Machine-learning estimates for real and hypothetical materials (not first-principles results):

ML-HSE06 run on MgZn2AlN3 in R3m finished: predicted lowest direct bandgap = 2.01 eV
ML-GW (G0W0@r2SCAN) run on Ni4CuO8 in No. 166 finished: predicted lowest direct bandgap = 0.75 eV
ML-HSE06 run on Mg3SiGe2N6 in No. 16 finished: predicted lowest direct bandgap = 4.27 eV
ML-r2SCAN+U run on Hf2V3MgO8 in No. 15 finished: predicted lowest direct bandgap = 2.21 eV
ML-HSE06 run on C2H6KN4O4P in No. 43 finished: predicted lowest direct bandgap = 6.93 eV
ML-HSE06 run on GaC4As2H4Cl3 in C2/c finished: predicted lowest direct bandgap = 3.88 eV
ML-r2SCAN+rVV10 run on Ba2NiS4 in I-42m finished: predicted lowest direct bandgap = 0.49 eV
ML-r2SCAN+U run on UTl2F8 in No. 139 finished: predicted lowest direct bandgap = 1.98 eV
ML-r2SCAN+U run on MnTeO4 in P2/c finished: predicted lowest direct bandgap = 0.65 eV
ML-HSE06 run on Rh2ICl5 in Pm finished: predicted lowest direct bandgap = 2.21 eV
ML-r2SCAN+rVV10 run on C15H14InNOAs in P-1 finished: predicted lowest direct bandgap = 2.62 eV
ML-r2SCAN+rVV10 run on InSn2Br5 in I4/mcm finished: predicted lowest direct bandgap = 2.48 eV